Properties predicted by machine learning for materials that may not exist:

Q: What does ML-HSE06 + spin-orbit coupling give for the interface of Al0.5Ga0.5As with In0.75Al0.25P on GaAs(001) (remark: this method failed a lab check)?
A: The valence band offset of Al0.5Ga0.5As with respect to In0.75Al0.25P is 0.2 eV.

Q: What does ML-HSE06 + spin-orbit coupling give for Hg0.375Cd0.625Se0.75Te0.25/MgTe on CdTe(110) (remark: this method failed a lab check)?
A: The valence band offset of Hg0.375Cd0.625Se0.75Te0.25 with respect to MgTe is 0.5 eV.

Q: What does ML-HSE06 + spin-orbit coupling give for Al0.125Ga0.875As0.5625Sb0.4375/InAs0.125P0.875 on InP(001) (remark: this method failed a lab check)?
A: The valence band offset of Al0.125Ga0.875As0.5625Sb0.4375 with respect to InAs0.125P0.875 is 0.7 eV.

Q: What does ML-HSE06 + spin-orbit coupling give for the interface of Al0.125Ga0.875As with In0.0625Al0.75Ga0.1875As0.8125P0.1875 on Ge(110) (remark: this method failed a lab check)?
A: The valence band offset of Al0.125Ga0.875As with respect to In0.0625Al0.75Ga0.1875As0.8125P0.1875 is 0.4 eV.

Q: What does ML-HSE06 + spin-orbit coupling give for the interface of AlP with ZnS0.6875Te0.3125 on AlAs0.25P0.75(001) (remark: this method failed a lab check)?
A: The valence band offset of AlP with respect to ZnS0.6875Te0.3125 is -0.5 eV.

Task: estimate the ML-HSE06 + spin-orbit coupling result for the interface of Al0.3125Ga0.6875As with AlAs on AlAs0.75P0.25(001) (remark: this method failed a lab check).
Answer: valence band offset of Al0.3125Ga0.6875As with respect to AlAs 0.4 eV

Q: What does ML-HSE06 + spin-orbit coupling give for In0.9375Ga0.0625P0.4375Sb0.5625/In0.5Ga0.5As0.375Sb0.625 on GaSb(110) (remark: this method failed a lab check)?
A: The valence band offset of In0.9375Ga0.0625P0.4375Sb0.5625 with respect to In0.5Ga0.5As0.375Sb0.625 is -0.1 eV.

Task: estimate the ML-HSE06 + spin-orbit coupling result for the interface of AlP with In0.1875Ga0.8125P on GaAs(001) (remark: this method failed a lab check).
Answer: valence band offset of AlP with respect to In0.1875Ga0.8125P -0.5 eV

Q: What does ML-HSE06 + spin-orbit coupling give for the interface of Al0.875Ga0.125As with In0.125Al0.875As0.5Sb0.5 on InP(001) (remark: this method failed a lab check)?
A: The valence band offset of Al0.875Ga0.125As with respect to In0.125Al0.875As0.5Sb0.5 is -0.4 eV.

Q: What does ML-HSE06 + spin-orbit coupling give for the interface of GaN with In0.0625Al0.75Ga0.1875N on AlN(0001) (remark: this method failed a lab check)?
A: The valence band offset of GaN with respect to In0.0625Al0.75Ga0.1875N is 0.6 eV.

Task: estimate the ML-HSE06 + spin-orbit coupling result for the interface of Ge with AlAs0.3125P0.6875 on Si0.6875Ge0.3125(001) (remark: this method failed a lab check).
Answer: valence band offset of Ge with respect to AlAs0.3125P0.6875 1.6 eV

Task: estimate the ML-HSE06 + spin-orbit coupling result for the interface of Si0.0625Ge0.9375 with Al0.5Ga0.5As on Ge(110) (remark: this method failed a lab check).
Answer: valence band offset of Si0.0625Ge0.9375 with respect to Al0.5Ga0.5As 0.9 eV

Task: estimate the ML-HSE06 + spin-orbit coupling result for the interface of Al0.1875Ga0.8125N with In0.0625Al0.6875Ga0.25N on In0.125Al0.875N(0001) (remark: this method failed a lab check).
Answer: valence band offset of Al0.1875Ga0.8125N with respect to In0.0625Al0.6875Ga0.25N 0.3 eV

Task: estimate the ML-HSE06 + spin-orbit coupling result for the interface of AlAs0.5Sb0.5 with In0.375Al0.625As0.4375Sb0.5625 on AlAs0.125Sb0.875(001) (remark: this method failed a lab check).
Answer: valence band offset of AlAs0.5Sb0.5 with respect to In0.375Al0.625As0.4375Sb0.5625 -0.1 eV

Q: What does ML-HSE06 + spin-orbit coupling give for the interface of GaAs0.5Sb0.5 with InAs0.1875P0.8125 on InP(001) (remark: this method failed a lab check)?
A: The valence band offset of GaAs0.5Sb0.5 with respect to InAs0.1875P0.8125 is 0.7 eV.

Q: What does ML-HSE06 + spin-orbit coupling give for the interface of GaAs0.75Sb0.25 with In0.125Al0.875As0.9375P0.0625 on GaP(001) (remark: this method failed a lab check)?
A: The valence band offset of GaAs0.75Sb0.25 with respect to In0.125Al0.875As0.9375P0.0625 is 0.9 eV.